PuSn2 (I41/amd) | ML-r2SCAN | plasma energy: 2.5 eV
RbSc2ThTe2 (P4/mmm) | ML-r2SCAN | plasma energy: 2.7 eV